- ZnSi on amorphous Al2O3 with 7 O/nm² between them: ML-r2SCAN (remark: a learned potential made the glass; this method failed a lab check) effective work function 4.4 eV
- largely disordered RuCd on amorphous Al2O3: ML-r2SCAN (remark: a learned potential made the glass; this method failed a lab check) effective work function 4.3 eV
- MoRu on amorphous HfO2 with 7 O/nm² between them: ML-r2SCAN (remark: a learned potential made the glass; this method failed a lab check) effective work function 4.8 eV
- FeZn on amorphous ZrO2: ML-r2SCAN (remark: a learned potential made the glass; this method failed a lab check) effective work function 3.9 eV